Surrogate-model predictions (not first-principles results)

Calculations on Hf substituting for Y (Hf$_{\mathrm{Y}}$) in Y$_3$Ga$_5$O$_{12}$ (Ia$\bar{3}$d) with ML-r2SCAN with HSE06 band edges (remark: further charges may be stable) yield a donor level (+1/0) above E$_v$ of 5.0 eV. With ML-HSE06, we obtain for a Te-on-Cs antisite defect (Te$_{\mathrm{Cs}}$) in Cs$_2$SnTe$_3$ (Pbca) (remark: further charges may be stable) a donor level (+1/0) above E$_v$ of 0.8 eV. With ML-r2SCAN with HSE06 band edges, we obtain for F vacancy in Sr4Mg3ZnAs4F4 (P-1) (remark: further charges may be stable) a donor level (+1/0) above E$_v$ of 1.6 eV. Calculations on an As-site vacancy (V$_{\mathrm{As}}$) in BaMg$_5$As$_4$ (P$\bar{3}$m1) with ML-r2SCAN with HSE06 band edges (remark: further charges may be stable) yield a donor level (+1/0) above E$_v$ of 1.4 eV. With ML-r2SCAN+rVV10 with HSE06 band edges, we obtain for a Se-on-Hg antisite defect (Se$_{\mathrm{Hg}}$) in Mg$_2$HgSe$_3$ (Cc) (remark: further charges may be stable) a donor level (+1/0) above E$_v$ of 0.7 eV. With ML-r2SCAN with HSE06 band edges, we obtain for a Sb-on-Zn antisite defect (Sb$_{\mathrm{Zn}}$) in BaZn$_2$Sb$_2$ (Pnma) (remark: further charges may be stable) a donor level (+1/0) above E$_v$ of 0.3 eV. With ML-r2SCAN with HSE06 band edges, we obtain for F substituting for O (F$_{\mathrm{O}}$) in SrSnO$_4$ (Pbcn) (remark: further charges may be stable) a donor level (+1/0) above E$_v$ of 2.1 eV. With ML-DD-RSH-CAM, we obtain for a N-site vacancy (V$_{\mathrm{N}}$) in α-Zr$_2$N$_2$S (remark: further charges may be stable) a donor level (+1/0) above E$_v$ of 1.5 eV.